# Output of a DFT surrogate for materials that may not exist (not simulated directly)

## orthorhombic KCd2AlTe4 in C2221, no. 20
ML-DFT-r2SCAN results
estimated band gap: 1.73 eV